Please note that all values here are machine-learned estimates of the indicated method's results, not actual calculations or measurements. Some random noise has been added.

For one Sc atom in place of a host Al atom adjacent to Mo on the Al sublattice in LaAlO3, we find the surrogate HSE06 binding energy (separated minus paired, all defects neutral) to be 0.8 eV.
We report the surrogate HSE06 pair dissociation energy (energy needed to split the neutral pair into isolated neutral defects) for one Ru atom in place of a host Al atom as a nearest neighbour of substitutional Be on the Al site in α-Al2O3 as 0.9 eV.
Property: neutral complex binding energy; system: Ba on the Zr sublattice and the Ag-on-Si substitution on neighbouring sites in zircon, ZrSiO4; surrogate HSE06 value: about -0.49 eV.
The pair binding energy (neutral charge states, negative if unbound) for one Ti atom in place of a host Hf atom and the Mn interstitial in adjacent positions in the HfO2 (P21/c) lattice, according to surrogate HSE06, is 2.04 eV.
Applied to the nearest-neighbour configuration of Al at a site normally held by B and a vacant B site in cubic BN, surrogate HSE06 gives the defect-pair binding energy (all species neutral, positive for attraction) as about 1.3 eV.
The surrogate HSE06 binding energy (neutral pair relative to its separate neutral parts, positive if bound) for Se occupying one Sb site immediately neighbouring Se on the Sb sublattice in GaSb (F-43m) is 0.5 eV.
For the B_i defect and the Nb_i defect on neighbouring sites in HfO2 (P21/c), the binding energy (cost of moving the two defects far apart, all species neutral) expected from surrogate HSE06 is -0.4 eV.
For the pair binding strength (energy by which the neutral pair lies below its separate neutral constituents) of fluorite CeO2 containing the P-on-O substitution and Si substituting for Ce as nearest neighbours, surrogate HSE06 yields 7.05 eV.
For the defect binding energy (pair and separate parts all uncharged, positive means bound) of a vacancy on the P sublattice paired with the Ge-on-Ga substitution at nearest-neighbour distance in GaP (F-43m), surrogate HSE06 yields 0.8 eV.
The defect-pair binding energy (all species neutral, positive for attraction) that surrogate HSE06 assigns to a defect pair in HfSiO4 with Br on the O sublattice next to a vacant O site is 1.25 eV.
Surrogate HSE06 predicts the pair binding energy (energy of the isolated neutral defects minus that of the neutral pair) for the Zr-on-Ga substitution and interstitial Cr in adjacent positions in the GaSb lattice to be 1.58 eV.
If surrogate HSE06 is used for the nearest-neighbour configuration of one Ru atom in place of a host Cd atom and P at a site normally held by Te in zinc-blende CdTe, the resulting neutral binding energy (referenced to the two isolated neutral defects, positive if pairing is favoured) is 1.6 eV.
The surrogate HSE06 neutral-state binding energy for the centre in zinc-blende GaSb resulting from the capture of the Zn interstitial by a single Ga vacancy is about 3.5 eV.
System: substitutional Te on the C site in the first coordination shell of Te at a site normally held by C in 4H-SiC; functional: surrogate HSE06; pairing energy (isolated neutral defects minus neutral pair, positive if bound): -0.1 eV.
Evaluating the defect-pair binding energy (all species neutral, positive for attraction) for the As-on-N substitution and substitutional Br on the N site on neighbouring sites in GaN (P63mc) with surrogate HSE06 gives 0.3 eV.
Based on surrogate HSE06, the binding energy (neutral pair relative to its separate neutral parts, positive if bound) for a pair of adjacent defects in InGaZnO4 (P2/m) comprising Bi substituting for O and the Hf interstitial is estimated at about 1.8 eV.
